Surrogate-model predictions for real and hypothetical materials (not calculations):

Compound; Space group; Method; Room-temperature resistivity [μΩ·cm]
RhFeGa4Nb10; No. 156; ML-DFT-r2SCAN; 109
MnTi2; No. 12; ML-DFT-r2SCAN; 54
cubic Laves phase Rh2Eu; -; ML-DFT-PBEsol; 30
GaAl3ZrYGe; No. 139; ML-DFT-r2SCAN; 17
GaRhTh; No. 189; ML-DFT-r2SCAN; 48
Cu2ZrMg; No. 8; ML-DFT-r2SCAN; 34
InHfTc2; No. 225; ML-PBEsol with spin–orbit coupling; 40
Ni20Ti3P6; No. 225; ML-DFT-r2SCAN; 83
LaRh2Sn; P63/mmc; ML-DFT-r2SCAN; 33
RbGa6Ge; R-3m; ML-DFT-r2SCAN; 42
Mo3Mg2H; No. 166; ML-DFT-r2SCAN; 24
Zr7Sn14Ge10Ir5; No. 161; ML-DFT-r2SCAN; 110
Mo6Ni3GeN2; C2; ML-DFT-r2SCAN; 125
FeDy2B6; No. 51; ML-DFT-r2SCAN; 43
Sn6Ba2In; No. 164; ML-DFT-r2SCAN; 52
Ca3Y; P-62m; ML-DFT-PBEsol; 53
Fe3MoN; P21212; ML-PBEsol with spin–orbit coupling; 86
GaAlSc8C4; No. 63; ML-DFT-r2SCAN; 71
In4Ta11; No. 11; ML-DFT-PBEsol; 127
In3GaSn; P21/m; ML-DFT-PBEsol; 23
Zr2Hf; No. 63; ML-PBEsol with spin–orbit coupling; 39
ScAl2B4; R-3m; ML-DFT-r2SCAN; 9
AuTi3C; No. 63; ML-DFT-PBEsol; 47
AuIr8Zn3Ca32; No. 8; ML-PBEsol with spin–orbit coupling; 81